Estimated by a model fitted to DFT

{"compound": "monoclinic HfO2", "space_group": "P21/c", "system": "Fe substituting for Hf with an extra Be atom between lattice sites as its nearest neighbour", "method": "ML-predicted HSE06", "remark": "shallow levels aren't counted", "ε(+2/+1) − E_V [eV]": 0.54}